Estimates from a network trained on simulations for real and hypothetical materials (not first-principles results)

With ML-r2SCAN+rVV10, we obtain for La3RhTe3 [I4132] a predicted band gap of 0.50 eV.
With ML-r2SCAN meta-GGA, we obtain for monoclinic CaInSn3 [P21/m, no. 11] a predicted band gap of 0.00 eV.
With ML-DFT (PBEsol), we obtain for orthorhombic Sr2ZnScPO3 [Cmc21, no. 36] a predicted band gap of 1.41 eV.
With ML-r2SCAN meta-GGA, we obtain for orthorhombic CaRhBi [Pnma, no. 62] a predicted band gap of 0.00 eV.
With ML-r2SCAN+rVV10, we obtain for monoclinic SrIn2NpCl8 [P2/m, no. 10] a predicted band gap of 0.67 eV.
Calculations on CrFe2O7 [I-4m2] with ML-r2SCAN meta-GGA yield a predicted band gap of 0.00 eV.
Calculations on LaCuGe [P63/mmc] with ML-r2SCAN meta-GGA yield a predicted band gap of 0.00 eV.
With ML-r2SCAN+rVV10, we obtain for triclinic ordered Rb2Zn0.25Hg0.75Se0.5S1.5 [P-1, no. 2] a predicted band gap of 2.04 eV.